Al_Ge in GeSi7 (P-43m) was studied in ML-DD-RSH-CAM (remark: further charges may be stable), where its trap level Et − Ev (0/-) equals 0.0 eV.
V_Ge in LiAg3GeSe2O9 (P1) was studied in ML-r2SCAN with HSE06 band edges (remark: further charges may be stable), where its trap level Et − Ev (0/-) equals 1.1 eV.
V_As in Mg2SnGeAs4 (I-4) was studied in ML-DD-RSH-CAM (remark: further charges may be stable), where its trap level Et − Ev (0/-) equals 1.0 eV.
Within ML-r2SCAN with HSE06 band edges, N_S in orthorhombic AgGaS2 (remark: further charges may be stable) is found to have a trap level Et − Ev (0/-) of 0.7 eV.
Li on Ca's site in CaGa2O4 (P21/c) was studied in ML-r2SCAN with HSE06 band edges (remark: further charges may be stable), where its trap level Et − Ev (0/-) equals 1.5 eV.
Zr_Al in Mg2Al2Se5 (P-3m1) was studied in ML-r2SCAN+rVV10 with HSE06 band edges (remark: further charges may be stable), where its trap level Et − Ev (0/-) equals 2.1 eV.
Within ML-hybrid DFT (HSE06), Al_Ge in GeC (P63mc) (remark: further charges may be stable) is found to have a trap level Et − Ev (0/-) of 0.2 eV.
Within ML-r2SCAN with HSE06 band edges, N on S's site in PtS (P42/m) (remark: further charges may be stable) is found to have a trap level Et − Ev (0/-) of 0.4 eV.
N_O in Al2Si4O11 (P-1) was studied in ML-hybrid DFT (HSE06) (remark: further charges may be stable), where its trap level Et − Ev (0/-) equals 2.3 eV.
Within ML-r2SCAN with HSE06 band edges, Sn on Ga's site in In3GaN4 (Cm) (remark: further charges may be stable) is found to have a trap level Et − Ev (0/-) of 1.5 eV.
Be_Al in Al2O3 (R-3c) was studied in ML-r2SCAN with HSE06 band edges (remark: further charges may be stable), where its trap level Et − Ev (0/-) equals 1.9 eV.
Mg_Ga in Ag2InGaS4 (I-4) was studied in ML-r2SCAN with HSE06 band edges (remark: further charges may be stable), where its trap level Et − Ev (0/-) equals 0.1 eV.